A fitted model's guesses for known or invented materials

compound	symmetry	method	remark	result
K2Si2Au4S7	P42/mcm	ML-DFT-r2SCAN	-	formation energy -0.72 eV per atom
CsMnHP3O10	C2	ML-r2SCAN+U	-	mean electron effective mass 1.57 electron masses
amorphous Zr–Ta–Si (87 at.% Zr, 5 at.% Ta and 8 at.% Si)	-	ML-DFT-r2SCAN	a learned potential made the glass	density 6.80 g/cm³
BaAsIrO6	P-31c	ML-DFT-r2SCAN	-	mean electron effective mass 9.0 electron masses